Estimates, from a fitted model

For each compound: ML-estimated hardness [GPa]; ML-estimated bulk modulus [GPa]; ML-estimated Young's modulus [GPa]; ML-estimated shear modulus [gigapascals]
NiPRh, 3.54 203 208 79
Hf6Fe5 (#12), 8.6 149 161 58
Cu3Pd0.84Co0.16, 3.49 155 141 49.7
Ce2Mo2N3, 9.8 178 215 83
ScRh3B0.51C0.49, 8.2 220 241 93
P63/mmc Kr0.3O0.7, 1.35 12.6 21.6 8.5
NdZrNb, 1.88 71 64 23.8
Sn2PbC2O7, 2.73 33.6 43.1 17.7
In3Te3As5, 2.16 34.4 46.6 18.6
Mn2SnSe4, 1.94 43.9 59 23.7
NbPRh3, 7.6 229 231 84
Te2Sn (#225), 1.07 35.2 34.4 13.0
NbTi0.08N0.92O0.89, 15.8 287 333 131
CeZn0.8Sb1.9P0.1, 3.21 67 85 33.8
Nb2Al2NiO9, 11.9 175 228 83
Ru0.25Rh0.75, 1.56 275 399 157